Machine-learning estimates, not calculations

## Nb3S4(10-10)/BaHCl(001) stack
estimated r²SCAN+rVV10 results
remark: this method failed a lab check: work of separation
work of separation: 0.58 J/m²